Formula & Symmetry & Functional & Predicted energy gap [eV] \\
\hline
Cs3MgInSn3 & P21 & ML-r²SCAN & 1.02 \\